Surrogate-model predictions

Formula, Space group, Case, Theory, Complex binding energy with E_F at the valence band's top [eV]
3C-SiC, F-43m, C on Si's site next to Ge on Si's site, surrogate HSE06, 0.02